{"formula": "amorphous SiO2/HfO2 with a mixed-oxide dipole layer (50% Ra, 50% Sr)", "xc": "ML-r²SCAN", "remark": "a learned potential made the glass; this method failed a lab check; the HfO2 is largely crystalline", "threshold voltage shift [V]": -1.201}
{"formula": "amorphous Ge0.18C0.5N0.32 (ρ = 2.791 g/cm³)", "xc": "ML-r2SCAN+rVV10", "remark": "a learned potential made the glass", "elastic modulus [GPa]": 277}
{"formula": "amorphous Te0.66Ge0.19Nb0.11La0.04O2.035", "xc": "ML-r²SCAN", "remark": "a learned potential made the glass", "static relative permittivity": 19.5}
{"formula": "strontium dialuminate (SrAl4O7)", "sg": "#15", "xc": "ML-r²SCAN", "static εr": 7.9}
{"formula": "RuSiO6", "sg": "#165", "xc": "ML-r²SCAN", "electronic dielectric constant": 5.52}
{"formula": "BeCu on AlGaN2(000-1)", "xc": "ML-r²SCAN", "interfacial energy γ [J m⁻²]": 0.11}
{"formula": "MnCo8", "sg": "I4/mmm", "xc": "ML-PBEsol", "resistivity ρ at 300 K [micro-ohm cm]": 6.2}
{"formula": "Ba2CaAl2As4", "sg": "#12", "case": "carbon replacing arsenic, growth conditions most conducive to defect formation", "xc": "ML-r2SCAN+rVV10 with HSE06 band edges", "remark": "further charges may be stable", "formation energy for EF in the middle of the band gap [eV]": 1.98}
{"formula": "TlW on an a-HfSiO4 substrate", "xc": "ML-r²SCAN", "remark": "a learned potential made the glass", "rigid work of separation [J m⁻²]": 0.29}
{"formula": "amorphous Sb56Si10Te34", "xc": "ML-r2SCAN+D3", "remark": "a learned potential made the glass", "predicted Eg excluding tail states [eV]": 0.98}
{"formula": "ordered CuSn0.5Ge0.5F6", "sg": "#1", "xc": "ML-r²SCAN", "hole effective mass [m_e]": 20.4}
{"formula": "V3S(110) [I-42m] on top of MoTe2(0001) [P63/mmc]", "xc": "ML-r2SCAN+rVV10", "remark": "this method failed a lab check", "work of interfacial separation [J m⁻²]": 1.03}
{"formula": "Y2MoO6", "sg": "#136", "case": "(100)-oriented surface, from the bulk band edges", "xc": "ML-r²SCAN", "E_vac − E_VBM [eV]": 7.44}
{"formula": "BaAg2SiTeSe3", "sg": "Cm", "case": "Cl on Se's site", "xc": "ML-HSE06", "remark": "further charges may be stable", "(0/1+) thermodynamic transition level above the valence band edge [eV]": 0.91}
{"formula": "KTaO3/Y0.5Bi0.5Ga0.75Lu0.25O3 on Sr0.5Pb0.5HfO3(001)", "xc": "an ML model of a dielectric-dependent hybrid with spin–orbit coupling", "remark": "this method failed a lab check", "VBO (KTaO3 − Y0.5Bi0.5Ga0.75Lu0.25O3) [eV]": -0.64}
{"formula": "two-layer VSeF3", "xc": "ML-r2SCAN+rVV10", "remark": "this method failed a lab check", "interlayer separation energy [J m⁻²]": 0.273}